Estimated by a model fitted to DFT

{"compound": "P6/mmm VB2(10-11) on P21/c As2S3(010)", "method": "estimated r2SCAN+rVV10", "remark": "this method failed a lab check: work of separation", "interface separation energy [J/m2]": 1}
{"compound": "cubic niobium-tin(111) deposited on cubic ruthenium aluminide (111)", "method": "estimated r2SCAN+rVV10", "interface separation energy [J/m2]": 6.03}
{"compound": "hexagonal ruthenium(0001) deposited on tetragonal KAgO(110)", "method": "estimated r2SCAN+rVV10", "remark": "this method failed a lab check: work of separation", "interface separation energy [J/m2]": 0.89}
{"compound": "tantalum nitride (11-20) (P-6m2) deposited on L12 NbRh3(100)", "method": "estimated r2SCAN+rVV10", "interface separation energy [J/m2]": 4.31}
{"compound": "orthorhombic tungsten diphosphide (010) deposited on rhombohedral iridium trifluoride (01-12)", "method": "estimated r2SCAN+rVV10", "remark": "this method failed a lab check: work of separation", "interface separation energy [J/m2]": 1.82}
{"compound": "CuZn(110) on RhSi(001) (FeSi structure)", "method": "estimated r2SCAN+rVV10", "remark": "this method has passed no lab check, and failed one on pairs that react", "work of interfacial separation per unit area [J/m2]": 2.62}
{"compound": "orthorhombic CaAg(001) deposited on rhombohedral yttrium oxyfluoride (0001)", "method": "estimated r2SCAN+rVV10", "remark": "this method failed a lab check: work of separation", "interface separation energy [J/m2]": 0.62}
{"compound": "Fm-3m YPo(100) on Fm-3m Cu(111)", "method": "estimated r2SCAN+rVV10", "interface separation energy [J/m2]": 1.65}